# Neural-network predictions for known or invented materials (not first-principles results)

With ML-r2SCAN, we obtain for P dissolved in Cu at 900 K a free energy of segregation to grain boundaries of -0.83 eV.